ML-r2SCAN predicts that Y4NiOS6 in #8 (temperature: 300 K) has an isotopically pure lattice thermal conductivity of 1.1 W/(m K).

ML-r²SCAN+rVV10 gives Sn(100) bonded to Ga2O3(010) (β-gallia structure) (remark: this method failed a lab check) a work of separation of 1.2 J/m².

ML-r²SCAN+rVV10 gives C4H16B2N2(110) surface in #8 (from the bulk band edges) an ionization potential of 6.7 eV.

an ML model of a dielectric-dependent hybrid+SOC gives the interface of SrTi0.5Hf0.5O3 with NaSb0.75Ta0.25O3, coherently strained to (001)-oriented La0.5Y0.5ScO3 (remark: this method failed a lab check) a hole barrier from the first layer into the second of 0.3 eV.

ML-r2SCAN gives the (001) surface of ZrCoNi2P in Pmm2 an adsorption energy of H by r2SCAN of -1.0 eV.

ML-r²SCAN with HSE06 band edges gives Ho on Li's site in Li6NBr3 in Ibca (remark: further charges may be stable; 4f levels left out) a transition level above valence band (+1/0) of 3.1 eV.

ML-r2SCAN predicts that RbBe2(YO3)F2 in #155 has an electronic permittivity by r2SCAN of 2.5.

ML-r2SCAN gives Sn3Ge3W2O16 in #41 an estimated band gap of 0.5 eV.

ML-HSE06 predicts that Mg5Zn5Te4As4 in #64 has an estimated band gap of 1.7 eV.

ML-RPBE predicts that FePt4P3(2-1-13) surface in #146 has an adsorption energy of N by RPBE of 0.4 eV.

ML-r²SCAN on a learned potential's paths predicts that V_Nb migration in Nb2CoGe in #11 (path: the easiest) has a migration barrier of 2.0 eV.

ML-r2SCAN gives Mg3Sc2H in #63 a formation energy of -0.2 eV per atom.

ML-r²SCAN+rVV10 with HSE06 band edges predicts that R-3m BaNiF6(11-20) on P42/nmc HfO2(001), fit 2 has a valence offset (film less substrate) of -2.2 eV.

ML-r2SCAN predicts that amorphous ZrO2 covered by BeSr, interfacial oxygen 4.5 nm⁻² (remark: a learned potential made the glass) has a unrelaxed work of separation of 3.4 J/m².

ML-r²SCAN+rVV10 predicts that SnRuS in #14 (remark: without LO-TO splitting) has a highest zone-center phonon frequency of 400 cm⁻¹.

ML-PBEsol predicts that TaTi2Ni4Os in Pm has a formation energy of -0.4 eV per atom.

ML-r2SCAN gives Y2Au on an AlGaN2(0001) substrate an interface energy of -0.1 J/m².

ML-r²SCAN+rVV10 gives Hf(0001) bonded to Pt-terminated PtCoO2(0001) (delafossite type) (remark: this method failed a lab check) a work of separation of 6.5 J/m².

ML-HSE06 gives Li2LuTa3O11 in #12 an estimated band gap of 4.6 eV.

ML-r²SCAN+rVV10 predicts that (N2O)(SO2F2)3 in #1 has a mean electron effective mass of 9 electron masses.

ML-r²SCAN+rVV10 with HSE06 band edges predicts that orthorhombic Si2N2O(010) contacted by cubic V3Ge(110), lattice match 2 (remark: this method failed a lab check) has an electron barrier of 3.5 eV.

an ML model of the study of adsorption in HSE06 (starting from r²SCAN's structures) predicts that CaMg3Bi2(100) surface in #12 has an adsorption energy of H by HSE06 of -0.4 eV.

ML-r2SCAN predicts that amorphous SiO2/HfO2 with a mixed-oxide dipole layer (75% Ge, 25% Dy) (remark: a learned potential made the glass; this method failed a lab check; the HfO2 is largely crystalline) has a threshold shift of -0.13 V.

ML-r2SCAN gives a neutral Bi vacancy in CaBi4O7 in C2/c (Bi-rich) a formation energy of 5.0 eV.

ML-r2SCAN predicts that BaCuZnGa in R3m has a bulk modulus of 50 GPa.

ML-r2SCAN predicts that the (110) surface of InGa3N4 in P-43m (from the bulk band edges) has an ionization potential of 5.8 eV.

ML-r2SCAN predicts that MgNi2RuC(001) surface in #123 has a work function of 4.2 eV.

ML-r²SCAN with HSE06 band edges gives MgIn on a BAs(001) substrate (remark: this method failed a lab check) an electron barrier of 1.3 eV.

ML-r2SCAN predicts that Cs2HAsO3 in Pnma has a mean electron effective mass of 1.5 electron masses.

ML-r²SCAN+rVV10 with HSE06 band edges gives Al(111) on YTaO4(−111) (M′-fergusonite structure) an electron barrier of 1.2 eV.

ML-HSEsol predicts that ScGa31Sb16P16 in #5 has an estimated band gap of 1.4 eV.

ML-HSE06+SOC predicts that the interface of Ga0.3125In0.6875As with In0.375Al0.625As0.75P0.25, coherently strained to (001)-oriented InP (remark: this method failed a lab check) has an electron barrier from the first layer into the second of 0.9 eV.